Estimated by a model fitted to DFT

{"formula": "4H-SiC", "sg": "P63mc", "case": "complex formed by Cl on the C site and O on the C site", "xc": "surrogate HSE06", "remark": "shallow levels aren't counted", "charge-state transition level (0/-) referenced to the VBM [eV]": 2.83}
{"formula": "orthorhombic HfO2", "sg": "Pca21", "case": "complex formed by Lu on the Hf site and Nb on the Hf site", "xc": "estimated HSE06", "remark": "shallow levels aren't counted", "charge-state transition level (3-/4-) referenced to the VBM [eV]": 5.87}